Predictions of a model fitted to DFT for possibly hypothetical materials (not simulated directly):

ML-r2SCAN meta-GGA run on Mn3Al3Pt2N2 in P-4m2 finished: bulk modulus = 160 GPa
ML-r2SCAN meta-GGA run on ordered Mg0.75Cd0.25O in Cm finished: bulk modulus = 120 GPa
ML-r2SCAN+rVV10 with HSE06 band edges run on monoclinic HfZrO4(102) [ferroelectric hafnia (210)] with a HfGe2(021) overlayer (remark: this method failed a lab check) finished: electron barrier = 1.7 eV
ML-HSE06 hybrid DFT run on BaMnTaN3 in Cc, interstitial N (remark: further charges may be stable) finished: transition level above valence band (+1/0) = 0.6 eV
ML-r2SCAN meta-GGA run on Y5Nb3Sn2Se7 in P1 finished: shear modulus = 44 GPa
ML-r2SCAN+rVV10 with HSE06 band edges run on hexagonal CdS(10-10) with a TiTc(110) overlayer (remark: this method failed a lab check) finished: electron barrier = 0.1 eV
ML-r2SCAN+rVV10 run on Co(0001) coating on TiAl-terminated Ti3AlC(001) (remark: this method failed a lab check) finished: work of separation = 3.7 J/m²
ML-HSE06+SOC run on In0.3125Al0.3125Ga0.375As0.5Sb0.5–GaSb heterointerface on InP(001) (remark: this method failed a lab check) finished: hole barrier from the first layer into the second = -0.5 eV
ML-r2SCAN meta-GGA run on Au2 Pd3 Pt1 in Cmmm finished: predicted band gap = 0.0 eV
ML-r2SCAN meta-GGA run on Cu3 Mg1 Re1 Sc3 in Pnma finished: shear modulus = 40 GPa
ML-HSE06 hybrid DFT run on amorphous As70Ti30 oxynitride with 23% N (remark: a learned potential made the glass) finished: predicted gap with tail states = 3.0 eV
ML-r2SCAN meta-GGA run on Zr3O3N2 in C2/c, (100) surface, from the bulk band edges finished: ionization energy = 5.7 eV